Neural-network predictions (not simulated directly)

ML-r2SCAN+rVV10 run on Li4Mo6Se9S (space group P-1) finished: effective hole mass = 2.41 mₑ
ML-r2SCAN run on CoF11Po2 (space group #6) finished: effective hole mass = 4.9 mₑ
ML-r2SCAN+U run on BaMoO4 (space group Cmcm) finished: effective hole mass = 3.9 mₑ
ML-r2SCAN run on AgLi2PaPb2Se6 (space group #5) finished: effective hole mass = 0.67 mₑ
ML-r2SCAN+rVV10 run on H6N10P3S3 (space group #1) finished: effective hole mass = 8.3 mₑ
ML-r2SCAN+U run on Ba3Fe4V6O24 (space group P-1) finished: effective hole mass = 14.5 mₑ
ML-r2SCAN+U+rVV10 run on Br8Fe2FrSr (space group #2) finished: effective hole mass = 19.5 mₑ
ML-r2SCAN+rVV10 run on ordered Rb0.5Na0.5SnBr3 (space group #146) finished: effective hole mass = 0.41 mₑ
ML-r2SCAN run on ordered K0.5Rb0.5ZnP (space group #164) finished: effective hole mass = 0.46 mₑ
ML-r2SCAN+rVV10 run on K2CeCuCl8 (space group P-1) finished: effective hole mass = 11.7 mₑ
ML-r2SCAN run on CeN3Nb (space group #11) finished: effective hole mass = 1.45 mₑ
ML-r2SCAN+rVV10 run on CdNaRbS2 (space group #14) finished: effective hole mass = 2.02 mₑ
ML-r2SCAN+U+rVV10 run on Cl7K3W (space group #160) finished: effective hole mass = 6.0 mₑ
ML-r2SCAN+U run on H4ISr (space group #15) finished: effective hole mass = 1.49 mₑ
ML-r2SCAN run on Ni3Rb2S4 (space group #69) finished: effective hole mass = 2.90 mₑ
ML-r2SCAN run on Ga2GeLi2O8Ti (space group #146) finished: effective hole mass = 7.1 mₑ
ML-r2SCAN run on LiS4ScZn2 (space group #166) finished: effective hole mass = 0.86 mₑ
ML-r2SCAN run on Na2BaAl4Si4O16 (space group Iba2) finished: effective hole mass = 10.7 mₑ
ML-r2SCAN+rVV10 run on B2Ba2S6Sr (space group #12) finished: effective hole mass = 0.88 mₑ
ML-r2SCAN run on Al2O12PbSe4 (space group #1) finished: effective hole mass = 4.6 mₑ
ML-r2SCAN+U+rVV10 run on CdCl4InK (space group #11) finished: effective hole mass = 1.85 mₑ
ML-r2SCAN run on CaN4Th2Zn (space group #63) finished: effective hole mass = 1.36 mₑ
ML-r2SCAN run on LiPr(SeO4)2 (space group Cmm2) finished: effective hole mass = 4.9 mₑ
ML-r2SCAN+rVV10 run on CH3CoLi3O7P2 (space group P21/m) finished: effective hole mass = 18.6 mₑ